# Machine-learning estimates (not calculations)

Ti2Mn2NbAg2Sn2 (P-6m2) was studied in ML-PBEsol with spin–orbit coupling, where its resistivity ρ at 300 K equals 91 uOhm cm.

Within ML-PBEsol, MnPt (P4/mmm) is found to have a resistivity ρ at 300 K of 10.9 uOhm cm.

Within ML-PBEsol, Li$_{15}$CaCrN$_5$ (P$\bar{4}$3m, no. 215) is found to have a resistivity ρ at 300 K of 31.3 uOhm cm.

Within ML-PBEsol, SiSn2GeB4 (P1) is found to have a resistivity ρ at 300 K of 14.9 uOhm cm.

Within ML-PBEsol, Zr$_4$Zn$_2$O (C2/m, no. 12) is found to have a resistivity ρ at 300 K of 78 uOhm cm.

Mn$_{17}$Fe$_3$Ge$_9$P$_7$ (P$\bar{1}$, no. 2) was studied in ML-r²SCAN, where its resistivity ρ at 300 K equals 118 uOhm cm.

Dy$_2$CuNb (Fm$\bar{3}$m, no. 225) was studied in ML-r²SCAN, where its resistivity ρ at 300 K equals 60 uOhm cm.

Ga$_7$Fe$_8$NiGe$_8$ (P4/nmm, no. 129) was studied in ML-PBEsol, where its resistivity ρ at 300 K equals 68 uOhm cm.

Within ML-r²SCAN, Zr$_5$FeCo$_2$IrPt (I4/mcm, no. 140) is found to have a resistivity ρ at 300 K of 52 uOhm cm.

Na$_2$Nb$_{16}$ZnIn (R$\bar{3}$, no. 148) was studied in ML-r²SCAN, where its resistivity ρ at 300 K equals 98 uOhm cm.

La$_2$MgGe$_2$ (P4/mbm, no. 127) was studied in ML-r²SCAN, where its resistivity ρ at 300 K equals 66 uOhm cm.

Within ML-r²SCAN, Na$_2$SrV$_4$ (R$\bar{3}$m, no. 166) is found to have a resistivity ρ at 300 K of 42.9 uOhm cm.